Surrogate-model predictions

| crystal | space group | case | method | remark | result |
|---|---|---|---|---|---|
| monoclinic HfO2 | - | Be on Hf's site next to Sn on Hf's site | surrogate HSE06 | - | binding energy at E_F = the conduction band's bottom -0.16 eV |
| molybdenite (MoS2) | P63/mmc | B_Mo-O_S pair | surrogate HSE06 | - | binding energy of the complex formed via B_Mo(0) + O_S(0) → B_Mo–O_S(0) 0.28 eV |
| zinc-blende SiGe | F-43m | Bi on Ge's site next to Re on Ge's site, an ordered alloy | ML-estimated HSE06 | - | binding energy for all-neutral constituents 0.31 eV |
| zinc-blende CdTe | F-43m | Br_Te substitutional defect and the Te monovacancy on neighbouring sites | ML-predicted HSE06 | shallow levels aren't counted | transition level above valence band (+3/+1) 0.81 eV |
| 4H-SiC | - | Bi_C–V_C complex, q = -2 | ML-predicted HSE06 | - | energy barrier for diffusion (excluding formation) 3.98 eV |
| wurtzite GaN | - | nearest-neighbor pair of substitutional hafnium on the gallium sublattice and carbon at a gallium site | ML-predicted HSE06 | - | neutral-state association energy 0.73 eV |
| c-BN | - | complex of one Na atom in an interstitial position and the Re_B substitutional defect at nearest-neighbour separation | ML-estimated HSE06 | - | binding energy (positive if they attract) (Re_B(-1) + Na_i(0) + e⁻ → Re_B–Na_i(-2)) 2.4 eV |
| α-quartz SiO2 | - | Cu_Si-K_i complex | ML-predicted HSE06 | shallow levels aren't counted | transition level below conduction band (0/-1) 5.21 eV |
| c-Si | - | nearest-neighbor pair of Se at a Si site and Ag at a Si site | ML-HSE06 | - | binding energy with pair and constituents neutral 2.24 eV |
| bixbyite In2O3 | Ia-3 | Y atom occupying an In site beside a Cd atom occupying an In site | estimated HSE06 | shallow levels aren't counted | +1/0 level relative to the VBM 0.45 eV |
| zinc-blende InP | F-43m | single N atom replacing P directly beside B at a site normally held by In | ML-HSE06 | - | equilibrium binding energy at the valence band's top -0.3 eV |
| hafnon, HfSiO4 | - | Te_O-V_O pair, q = 0 | ML-predicted r2SCAN | - | migration energy 4.51 eV |
| rutile SnO2 | P42/mnm | B atom occupying a Sn site next to a vacancy on the Sn site | estimated HSE06 | - | binding energy of the +2 complex 1.92 eV |
| InGaZnO4 | P2/m | complex of Nb on the Zn site and Zr at a Zn site, an ordered alloy | estimated HSE06 | shallow levels aren't counted | +4/+3 charge-state transition energy above the VBM 1.99 eV |
| θ-Al2O3 | - | F_O-Mo_Al pair | ML-predicted HSE06 | shallow levels aren't counted | ε(+4/+3) measured down from the conduction band edge 6.01 eV |
| Hf0.5Zr0.5O2 in hafnia's polar orthorhombic form, with Hf and Zr in alternate (001) planes | - | C_O-Fe_i complex | ML-predicted HSE06 | shallow levels aren't counted | E_C − ε(+2/+1) 2.75 eV |
| bixbyite Sc2O3 | - | first-neighbour pair formed by Be substituting for Sc and one Si atom in place of a host Sc atom | surrogate HSE06 | shallow levels aren't counted | +1/0 thermodynamic level (from VBM) 1.02 eV |
| ZnS | F-43m | vanadium migration by the interstitial mechanism, zinc-blende, charge +1 | surrogate r²SCAN | - | migration barrier 1.01 eV |
| α-Ge | - | nearest-neighbor pair of a Co atom at an interstitial site and Mg substituting for Ge | ML-predicted HSE06 | - | reaction energy gain for Mg_Ge(-2) + Co_i(+1) → Mg_Ge–Co_i(-1) 0.82 eV |
| wurtzite AlN | P63mc | Mg_Al-Mn_Al complex | ML-HSE06 | shallow levels aren't counted | transition level above valence band (0/-1) 1.84 eV |
| diamond (C) | - | Li_i defect immediately neighbouring Ge on the C sublattice | ML-estimated HSE06 | - | binding energy when E_F lies at mid-gap 0.27 eV |
| zinc-blende AlAs | F-43m | Li on Al's site next to interstitial vanadium (V, which isn't a vacancy) | ML-predicted HSE | shallow levels aren't counted | donor level (+/0) above Ev 0.28 eV |
| zircon, ZrSiO4 | - | Ga on O's site next to Se on O's site | ML-estimated HSE06 | shallow levels aren't counted | +1/0 charge-state transition energy above the VBM 3.43 eV |
| beta-Ga2O3 | C2/m | nearest-neighbor pair of interstitial F and Fe replacing a Ga atom | estimated HSE06 | shallow levels aren't counted | -1/-2 ionization level above the VBM 4.06 eV |
| rhombohedral YOF | - | Ta on the Y site paired with a Y vacancy [-1] | ML-r2SCAN | - | energy barrier for diffusion (excluding formation) 3.51 eV |
| Cu2O | - | Ta interstitial carrying total charge +1, cuprite | ML-predicted r2SCAN | - | long-range migration barrier 0.7 eV |
| B4 ZnO | - | one Zn atom in an interstitial position with Ta at a site normally held by Zn as its nearest neighbour | ML-estimated HSE06 | - | energy lowering upon pairing, Ta_Zn(+2) + Zn_i(+2) → Ta_Zn–Zn_i(+4) -1.67 eV |
| rutile GeO2 | - | Al substituting for Ge directly beside the Na_i defect | ML-HSE06 | - | binding energy (positive if they attract) (Al_Ge(-1) + Na_i(+1) → Al_Ge–Na_i(0)) 0.53 eV |
| CaF2 | Fm-3m | B migration by the interstitial mechanism, fluorite-type, charge +1 | surrogate r2SCAN | - | migration barrier 0.9 eV |
| rhombohedral LaAlO3 | R-3c | Si occupying one O site with Y substituting for Al as its nearest neighbour | estimated HSE06 | - | binding energy of the pair in charge state +2 0.65 eV |